Crystal; Method; Remark; low-frequency dielectric constant
amorphous Al₁₈As₂₆Te₄₇Se₉ (at.%); ML-DFT-r2SCAN; a learned potential made the glass; 17.6
amorphous HfO₂–SiO₂–Al₂O₃ (64.9 mol% HfO₂, 28.7 mol% SiO₂, 6.4 mol% Al₂O₃); ML-DFT-r2SCAN; a learned potential made the glass; 12.5
amorphous ZnO–Bi₂O₃ (87.6 mol% ZnO, 12.4 mol% Bi₂O₃); ML-DFT-r2SCAN; a learned potential made the glass; 16.2
amorphous SnO₂–In₂O₃–HfO₂ (54.5 mol% SnO₂, 21.2 mol% In₂O₃, 24.2 mol% HfO₂); ML-DFT-r2SCAN; a learned potential made the glass; 16.1
amorphous Hf₀.₈₃Si₀.₁₇O₀.₇₁N₀.₈₆; ML-DFT-r2SCAN; a learned potential made the glass; 21.9
amorphous Ge48Sb28S24; ML-DFT-r2SCAN; a learned potential made the glass; 27.3
amorphous Hf₀.₇₅Si₀.₁₈Al₀.₀₇O₁.₃₈N₀.₃₉; ML-DFT-r2SCAN; a learned potential made the glass; 17.3
amorphous Ge₄₃Te₃₁Se₂₆ (at.%); ML-DFT-r2SCAN; a learned potential made the glass; 22.9
amorphous As₆Te₂₈S₆₆ (at.%); ML-DFT-r2SCAN; a learned potential made the glass; 12.8
amorphous Si₀.₆₅Ca₀.₂₂Y₀.₁₃O₁.₅₇N₀.₁; ML-DFT-r2SCAN; a learned potential made the glass; 8.0
amorphous B57Al23Ni20 oxide; ML-DFT-r2SCAN; a learned potential made the glass; 5.64
amorphous SiO₂–BaO–P₂O₅ (55.1 mol% SiO₂, 42.9 mol% BaO, 2 mol% P₂O₅); ML-DFT-r2SCAN; a learned potential made the glass; 9.4
Nb₆₀Ti₁₇Ge₂₃ glass (at.%); ML-DFT-r2SCAN; a learned potential made the glass; 18.5
amorphous Al₂O₃–Nb₂O₅–HfO₂–ZrO₂ (43.2 mol% Al₂O₃, 16.8 mol% Nb₂O₅, 30.4 mol% HfO₂, 9.6 mol% ZrO₂); ML-DFT-r2SCAN; a learned potential made the glass; 14.5
amorphous La₂O₃–SiO₂–B₂O₃ (33.3 mol% La₂O₃, 51.9 mol% SiO₂, 14.8 mol% B₂O₃); ML-DFT-r2SCAN; a learned potential made the glass; 13.2
amorphous P₂O₅–WO₃–In₂O₃–GeO₂ (56.1 mol% P₂O₅, 27.6 mol% WO₃, 6.5 mol% In₂O₃, 9.8 mol% GeO₂); ML-DFT-r2SCAN; a learned potential made the glass; 6.85
amorphous Al76Co24 oxynitride with 73% N; ML-DFT-r2SCAN; a learned potential made the glass; 11.6
amorphous Ga₄₂Te₆Se₅₂ (at.%); ML-DFT-r2SCAN; a learned potential made the glass; 12.2
amorphous B₂O₃–Nb₂O₅ (57 mol% B₂O₃, 43 mol% Nb₂O₅); ML-DFT-r2SCAN; a learned potential made the glass; 10.6
amorphous Ga₂O₃–Bi₂O₃–ZrO₂ (59.6 mol% Ga₂O₃, 32.7 mol% Bi₂O₃, 7.7 mol% ZrO₂); ML-DFT-r2SCAN; a learned potential made the glass; 17.0
amorphous Si55Y37B8 oxide; ML-DFT-r2SCAN; a learned potential made the glass; 8.7
amorphous GeO₂–SnO₂–ZnO (61 mol% GeO₂, 24 mol% SnO₂, 15 mol% ZnO); ML-DFT-r2SCAN; a learned potential made the glass; 9.7
amorphous In₁₈Bi₁₂Si₃₉Te₃₁ (at.%); ML-DFT-r2SCAN; a learned potential made the glass; 24.5
amorphous Ta₂O₅–GeO₂–TiO₂ (29 mol% Ta₂O₅, 49 mol% GeO₂, 21.9 mol% TiO₂); ML-DFT-r2SCAN; a learned potential made the glass; 13.2